Estimates, from a fitted model

Each compound, then its ML-estimated band gap [electron volts]
BiOCl0.4Br0.6 = 2.84
Rb2GeAs2 = 1.30
As₁.₈P₀.₂O₃ = 4.15
BGaNiO₄ = 4.06
AgGaGeS₃.₈₄Se₀.₁₆ = 2.84
Al₃S₆Tm = 3.04
RbPbBr2.22Cl0.78 = 2.64
CaMnOS = 2.76
Ba2TbTe5Bi = 0.98
SmPSe4 [I41/acd] = 1.97
PbMgO₃ (lead magnesium oxide) = 2.64
NaO₆S₂Sc = 5.65
Te₀.₉Se₀.₁ = 0.47
CaLaCoRuO6 = 0.81
EuHgGe₀.₉₄Si₀.₀₆Se₄ = 2.03
EuTl₂SnSe₄ (europium thallium tin selenide) = 1.39
Ag₃As₅S₉ = 2.03
Cu₆Fe₄O₂₄Pb₃Sr₆ = 1.24
In₀.₈₄S₀.₇₈Te₀.₂₂ = 1.10
LiCaGaF6 = 10.26
NaFeAsP2S7 = 1.60
MgAs₂ (magnesium arsenide) = 1.58
Na₂In₂SnSe₆ (sodium indium tin selenide) = 2.20
In₆MgTe₁₀ (indium magnesium telluride) = 1.12